Surrogate-model predictions

According to estimated hybrid DFT (HSE06), arsenic at the oxygen position neighboring zinc at the zirconium position in baddeleyite (ZrO2) has a binding energy Eb (positive if bound) for As_{O}⁻¹ + Zn_{Zr}⁻² ⇌ (As_{O}–Zn_{Zr})⁻³ of 0.28 eV.

At the ML-estimated hybrid DFT (HSE06) level, beryllium at the aluminum position neighboring an aluminum vacancy in sapphire (Al2O3) shows a binding energy Eb (positive if bound) for Be_{Al}⁻¹ + V_{Al}⁰ ⇌ (Be_{Al}–V_{Al})⁻¹ of 0.74 eV.

According to ML-predicted hybrid DFT (HSE06), sulfur at the oxygen position neighboring an interstitial chlorine atom in β-Ga2O3 (space group C2/m) has a binding energy Eb (positive if bound) for S_{O}⁺² + Cl_{i}⁺¹ ⇌ (S_{O}–Cl_{i})⁺³ of 0.02 eV.

According to surrogate hybrid DFT (HSE06), an interstitial fluorine atom neighboring an interstitial vanadium atom in Si has a binding energy Eb (positive if bound) for F_{i}⁻¹ + vanadium_{i}⁺¹ ⇌ (F_{i}–vanadium_{i})⁰ of 1.31 eV.

At the ML-hybrid DFT (HSE06) level, a phosphorus substitutional neighboring a tellurium substitutional in cubic diamond (C) shows a binding energy Eb (positive if bound) for P_{C}⁰ + Te_{C}⁰ ⇌ (P_{C}–Te_{C})⁰ of 0.78 eV.

According to estimated hybrid DFT (HSE06), chlorine at the nitrogen position neighboring lithium at the gallium position in GaN has a binding energy Eb (positive if bound) for Cl_{N}⁺² + Li_{Ga}⁻² ⇌ (Cl_{N}–Li_{Ga})⁰ of 2.93 eV.

At the estimated hybrid DFT (HSE06) level, molybdenum at the lanthanum position neighboring silicon at the lanthanum position in A-type La2O3 shows a binding energy Eb (positive if bound) for Mo_{La}⁺¹ + Si_{La}⁺¹ ⇌ (Mo_{La}–Si_{La})⁺² of 0.38 eV.

At the ML-predicted hybrid DFT (HSE06) level, chlorine at the arsenic position neighboring titanium at the indium position in CuAu-I ordered In0.5Ga0.5As (modeled as an ordered alloy) shows a binding energy Eb (positive if bound) for Cl_{As}⁰ + Ti_{In}⁺¹ ⇌ (Cl_{As}–Ti_{In})⁺¹ of 0.32 eV.

At the estimated hybrid DFT (HSE06) level, rhenium at the hafnium position neighboring an interstitial copper atom in monoclinic HfO2 (space group P21/c) shows a binding energy Eb (positive if bound) for n-type limit, EF = Ec of 0.6 eV.

According to surrogate hybrid DFT (HSE06), potassium at the carbon position neighboring oxygen at the carbon position in 4H-SiC has a binding energy Eb (positive if bound) for K_{C}⁰ + O_{C}⁺² ⇌ (K_{C}–O_{C})⁺² of 1.77 eV.

According to ML-estimated hybrid DFT (HSE06), gallium at the hafnium position neighboring silicon at the zirconium position in monoclinic ordered Hf0.5Zr0.5O2 (space group Pc) (modeled as an ordered alloy) has a binding energy Eb (positive if bound) for Ga_{Hf}⁰ + Si_{Zr}⁺¹ ⇌ (Ga_{Hf}–Si_{Zr})⁺¹ of 0.56 eV.

At the ML-estimated hybrid DFT (HSE06) level, N on O's site next to Sc on Sn's site in rutile SnO2 (space group P42/mnm) shows a binding energy Eb (positive if bound) for n-type limit, EF = Ec of -0.47 eV.

According to ML-estimated hybrid DFT (HSE06), hafnium at the magnesium position neighboring zinc at the magnesium position in MgO has a binding energy Eb (positive if bound) for Hf_{Mg}⁰ + Zn_{Mg}⁰ ⇌ (Hf_{Mg}–Zn_{Mg})⁰ of 0.49 eV.

According to ML-hybrid DFT (HSE06), carbon at the nitrogen position neighboring an interstitial chromium atom in β-Si3N4 (space group P63/m) has a binding energy Eb (positive if bound) for n-type limit, EF = Ec of -0.52 eV.

According to estimated hybrid DFT (HSE06), a strontium substitutional neighboring an interstitial oxygen atom in Ge has a binding energy Eb (positive if bound) for Sr_{Ge}⁻¹ + O_{i}⁰ ⇌ (Sr_{Ge}–O_{i})⁻¹ of 0.61 eV.

According to ML-hybrid DFT (HSE06), a vacancy of Zn next to a vacancy of Zn in ZnTe (space group F-43m) has a binding energy Eb (positive if bound) for EF = Ev + Eg/2 of -0.88 eV.

According to ML-hybrid DFT (HSE06), nitrogen at the oxygen position neighboring tin at the zinc position in monoclinic ZnGaInO4 (space group P2/m) (modeled as an ordered alloy) has a binding energy Eb (positive if bound) for N_{O}⁺² + Sn_{Zn}⁺² ⇌ (N_{O}–Sn_{Zn})⁺⁴ of -1.12 eV.

According to ML-predicted hybrid DFT (HSE06), bromine at the arsenic position neighboring tellurium at the arsenic position in GaAs has a binding energy Eb (positive if bound) for Br_{As}⁺² + Te_{As}⁺¹ ⇌ (Br_{As}–Te_{As})⁺³ of -0.53 eV.

According to estimated hybrid DFT (HSE06), carbon at the oxygen position neighboring a lanthanum vacancy in rhombohedral AlLaO3 has a binding energy Eb (positive if bound) for C_{O}⁺² + V_{La}⁻³ ⇌ (C_{O}–V_{La})⁻¹ of 2.15 eV.

According to ML-predicted hybrid DFT (HSE06), Be on Si's site next to Lu on Si's site in Si2N2O (space group Cmc21) has a binding energy Eb (positive if bound) for n-type limit, EF = Ec of -1.22 eV.

According to ML-hybrid DFT (HSE06), carbon at the phosphorus position neighboring an interstitial cobalt atom in InP has a binding energy Eb (positive if bound) for n-type limit, EF = Ec of 0.57 eV.

At the surrogate hybrid DFT (HSE06) level, bromine at the oxygen position neighboring hafnium at the copper position in cuprite Cu2O shows a binding energy Eb (positive if bound) for neutral pair from neutral constituents of 1.51 eV.

At the estimated hybrid DFT (HSE06) level, fluorine at the nitrogen position neighboring an interstitial carbon atom in hexagonal BN shows a binding energy Eb (positive if bound) for F_{N}⁰ + C_{i}⁻² ⇌ (F_{N}–C_{i})⁻² of 3.66 eV.

At the ML-predicted hybrid DFT (HSE06) level, tin at the germanium position neighboring an interstitial carbon atom in zinc blende Si0.5Ge0.5 (space group F-43m) (modeled as an ordered alloy) shows a binding energy Eb (positive if bound) for neutral pair from neutral constituents of 0.26 eV.